Estimates, from a fitted model

For each compound: ML-estimated volume per atom [Å³]; ML-estimated enthalpy of formation from the elements [eV/atom]; ML-estimated Young's modulus [gigapascals]
Na3Mn2TaO6, 11.87 -2.38 130
FeClO3 (R-3), 13.96 -0.59 53
Hf(WS4)2, 25.5 -0.75 37
H8Se2PdC4I2, 15.48 -0.03 14
MgPt5As, 15.52 -0.47 200
La0.9Ce0.1SbS2Br2, 27.9 -1.43 36
YPtGa2 (Cmcm, #63), 18.36 -0.93 140
SrMo2P4O16, 12.67 -2.44 90
Ba7H12Br2, 20.3 -0.95 46
Hf2Dy2W7O28, 15.21 -2.68 100
Sc3CoNi4, 14.42 -0.46 130
Fe3S2, 13.71 -0.42 130
GaP3N3Br3F6 (P2_1/m, #11), 19.75 -1.63 20
Mg2HoF7 (P2_1/c, #14), 12.17 -4.06 110
CaZnSb2, 26.0 -0.60 67
Cs3BiS3, 37.5 -1.12 19